ML estimates for possibly hypothetical materials (not first-principles results).

ML-r²SCAN run on TiCrAlC (P63mc), neutral Al vacancy, Al-rich finished: E_form = 2.9 eV
ML-r²SCAN+rVV10 run on yttrium sulfide (Y2S3) (I-42d), neutral yttrium vacancy defect (Vac(Y)), Y-rich finished: E_form = 8.1 eV
ML-r²SCAN+rVV10 run on Nb3S5 (P1), neutral sulfur vacancy defect (Vac(S)), S-rich finished: E_form = 3.4 eV
ML-r²SCAN run on Sr2ZrBiO6 (P21/c), neutral oxygen vacancy defect (Vac(O)), O-rich finished: E_form = 2.2 eV
ML-r²SCAN run on Co6PbSi (P4/mmm), neutral Si vacancy, Si-rich finished: E_form = 1.8 eV
ML-r²SCAN run on CeAu2Al (Fm-3m), neutral aluminum vacancy defect (Vac(Al)), Al-rich finished: E_form = 1.4 eV
ML-r²SCAN run on Pu2InS (P4/nmm), neutral sulfur vacancy defect (Vac(S)), S-rich finished: E_form = 4.5 eV
ML-r²SCAN+rVV10 run on ZrAgGe (F-43m), neutral silver vacancy defect (Vac(Ag)), Ag-rich finished: E_form = -0.3 eV
ML-r²SCAN+rVV10 run on K2HfTe2Cl (P63/mmc), neutral chlorine vacancy defect (Vac(Cl)), Cl-rich finished: E_form = 4.5 eV
ML-r²SCAN run on Pt3Ga (Pm-3m), neutral platinum vacancy defect (Vac(Pt)), Pt-rich finished: E_form = 1.1 eV
ML-r²SCAN+U run on Ba3Ta2MoO9 (P-3m1), neutral oxygen vacancy defect (Vac(O)), O-rich finished: E_form = 6.6 eV
ML-r²SCAN run on cadmium chromium selenide (CdCr2Se4) (I-4), neutral selenium vacancy defect (Vac(Se)), Se-rich finished: E_form = 2.5 eV
ML-r²SCAN run on Lu2MoO6 (P2/c), neutral oxygen vacancy defect (Vac(O)), O-rich finished: E_form = 4.3 eV
ML-r²SCAN run on Zr2Fe15Cu4N15 (C222), neutral nitrogen vacancy defect (Vac(N)), N-rich finished: E_form = 0.5 eV
ML-r²SCAN run on ordered KTa0.25Nb0.75O3 (R3), neutral tantalum vacancy defect (Vac(Ta)), Ta-rich finished: E_form = 15.1 eV
ML-r²SCAN run on C8H8N4S (P-1), neutral nitrogen vacancy defect (Vac(N)), N-rich finished: E_form = 0.9 eV
ML-r²SCAN+U run on V10O11 (P-1), neutral oxygen vacancy defect (Va(O)), O-rich finished: E_form = 5.5 eV
ML-r²SCAN run on C2Ag13 (P-1), neutral carbon vacancy defect (Vac(C)), C-rich finished: E_form = 0.6 eV
ML-r²SCAN+rVV10 run on hafnium tungstate (HfW2O8) (Cmmm), neutral oxygen vacancy defect (Vac(O)), O-rich finished: E_form = 4.3 eV
ML-r²SCAN run on Al2GeO5 (P-1), neutral germanium vacancy defect (Vac(Ge)), Ge-rich finished: E_form = 10.5 eV
ML-r²SCAN run on TmY15O24 (C2), neutral oxygen vacancy defect (Vac(O)), O-rich finished: E_form = 6.9 eV
ML-r²SCAN run on Ti15Ru3CO20 (P-31c), neutral oxygen vacancy defect (Vac(O)), O-rich finished: E_form = 4.9 eV
ML-r²SCAN run on FeRu2Pd3 (P4/mmm), neutral iron vacancy defect (Vac(Fe)), Fe-rich finished: E_form = 1.5 eV
ML-r²SCAN run on K2Pu3O6 (C2/m), neutral potassium vacancy defect (Vac(K)), K-rich finished: E_form = 1.6 eV